Estimates, from a fitted model

# ML-estimated total thermal conductivity [W m⁻¹ K⁻¹]; ML-estimated thermal expansion coefficient α [10⁻⁶/K]; ML-estimated enthalpy of formation [eV/at.]; ML-estimated polycrystalline shear modulus [gigapascals]; ML-estimated Debye temperature [kelvin]
Cu₀.₈₈Ag₀.₁Sn₀.₀₁In₀.₉₉Te₂: 2.54, 8.8, -0.32, 18.8, 191
RbGaTe₂ (C2/c, no. 15): 1.23, 26.9, -0.8, 8.9, 142
Yb₂C₂O₇: 3.99, 9.4, -2.7, 53, 427
AgBiSb4Te8: 0.70, 18.2, -0.15, 17.3, 161
Ba₂Pb₃O₈: 2.10, 10.1, -1.7, 39.0, 276
C0.08N0.92: 2.31, 35.1, 0.71, 4.25, 200
RbMgBi: 2.57, 23.4, -0.56, 14.0, 187
YHoSe₃: 1.28, 12.0, -2.1, 29.6, 237
TbInSe₃: 0.90, 11.4, -1.4, 22.0, 203
Ge₂As₂S₅: 2.06, 18.8, -0.29, 11.6, 207
Pd₂Sb: 14.8, 15.3, -0.50, 23.4, 192
Zr3O3Bi4: 7.5, 13.7, -1.8, 27.0, 196
Zr₀.₆₉Ti₀.₃₁CoSb: 12.2, 8.5, -0.74, 79, 394
MgErLiCd₃S₆: 1.51, 8.8, -1.3, 20.8, 250
MnTlAg5SO7: 0.68, 16.4, -1.0, 17.4, 202
Ba₄YSiP₅: 1.03, 12.5, -1.2, 26.7, 259